Machine-learning estimates, not calculations

## Pnma IrSi(010) on P63/mmc Sr(0001)
ML-estimated r²SCAN+rVV10 results
work of separation: 2.54 J/m²

## P-6m2 MoC(10-11) on Cmcm NiB(110)
ML-estimated r²SCAN+rVV10 results
work of separation: 5.15 J/m²

## tetragonal YSi2(001)/tetragonal BaNb4O6(001)
ML-estimated r²SCAN+rVV10 results
work of separation: 1 J/m²

## RuAl(110) on CoSi2(110) (fluorite structure)
ML-estimated r²SCAN+rVV10 results
remark: this method has passed no lab check, and failed one on pairs that react
work of separation: 4.24 J/m²

## hexagonal Hf(10-11)/hexagonal Mg(10-11)
ML-estimated r²SCAN+rVV10 results
work of separation: 2.76 J/m²

## β-gallia-type Al2O3(100) covered by Pt3Sn(111)
ML-estimated r²SCAN+rVV10 results
remark: this method failed a lab check: a work of adhesion's change between two substrates
work of separation: 0.6 J/m²

## orthorhombic VB(001)/C49 ZrSi2(021)
ML-estimated r²SCAN+rVV10 results
work of separation: 3.77 J/m²

## tetragonal Na2HgO2(001)/trigonal ZrS2(0001)
ML-estimated r²SCAN+rVV10 results
work of separation: 0.39 J/m²

## I4/m Ti5Te4(110) on Fm-3m CoSi2(110)
ML-estimated r²SCAN+rVV10 results
work of separation: 1.43 J/m²

## L10 MnPt(001)/cubic Cu3TaSe4(100)
ML-estimated r²SCAN+rVV10 results
remark: this method failed a lab check: work of separation
work of separation: 1.48 J/m²

## cubic KCl(110)/tetragonal Th2N2Te(103)
ML-estimated r²SCAN+rVV10 results
work of separation: 0.42 J/m²

## Pm-3m ThRh3(100) on Pnma NiSi(011)
ML-estimated r²SCAN+rVV10 results
work of separation: 4.97 J/m²

## I4/mcm TiSb2(112) on P42/mnm Ti2N(210)
ML-estimated r²SCAN+rVV10 results
work of separation: 2.88 J/m²

## tetragonal NbAs(001)/tetragonal ZnGeP2(100)
ML-estimated r²SCAN+rVV10 results
remark: this method failed a lab check: work of separation
work of separation: 3.29 J/m²

## rhombohedral BaTiF6(01-12)/zinc-blende ZnTe(110)
ML-estimated r²SCAN+rVV10 results
work of separation: 0.21 J/m²

## tetragonal TaO2(100)/pyrite-type PdAs2(111)
ML-estimated r²SCAN+rVV10 results
work of separation: 1.11 J/m²

## I4/mcm V5Si3(101) on Pnnm OsSb2(010)
ML-estimated r²SCAN+rVV10 results
remark: this method failed a lab check: work of separation
work of separation: 2.59 J/m²

## C49 ZrSi2(001)/hexagonal Tb(10-10)
ML-estimated r²SCAN+rVV10 results
work of separation: 2.99 J/m²

## rhombohedral KErS2(10-14)/tetragonal CdSnAs2(110)
ML-estimated r²SCAN+rVV10 results
work of separation: 0.49 J/m²

## Im-3m K(100) on I4/mmm K2MgH4(001)
ML-estimated r²SCAN+rVV10 results
remark: this method failed a lab check: work of separation
work of separation: 0.17 J/m²

## orthorhombic BaSiO3(001)/chalcopyrite CuBS2(101)
ML-estimated r²SCAN+rVV10 results
work of separation: 0.89 J/m²

## Pm-3m K3AuO(110) on P2/c InNbO4(010)
ML-estimated r²SCAN+rVV10 results
work of separation: 0.44 J/m²

## CeO2(110) covered by TiAl(101)
ML-estimated r²SCAN+rVV10 results
remark: this method failed a lab check: a work of adhesion's change between two substrates
work of separation: 2.28 J/m²

## cubic GaSb(100)/rhombohedral NaRhO2(10-14)
ML-estimated r²SCAN+rVV10 results
work of separation: 1.34 J/m²